## PdW₅Ta₂ (P1)
ML-r2SCAN results
plasma frequency ωp: 3.92 eV

## Au₂Ag₂Cd₃GdLa (Pmmn)
ML-r2SCAN results
plasma frequency ωp: 3.76 eV

## BaPdGa3 (I4mm)
ML-r2SCAN results
plasma frequency ωp: 4.94 eV

## U₂Mn₈Al₁₇Ge₃Ru₄ (Cmm2)
ML-r2SCAN results
plasma frequency ωp: 1.60 eV

## IrLaCa₂Ba (P4/mmm)
ML-r2SCAN results
plasma frequency ωp: 2.71 eV

## MoSc₂GeC (R-3m)
ML-r2SCAN results
plasma frequency ωp: 3.27 eV

## K3La3MgO2 (Imm2)
ML-r2SCAN results
intraband plasma energy at the r2SCAN level: 2.11 eV

## Rh₄Ir₃Co₂Hf₉ (P-3m1)
ML-r2SCAN results
plasma frequency ωp: 3.72 eV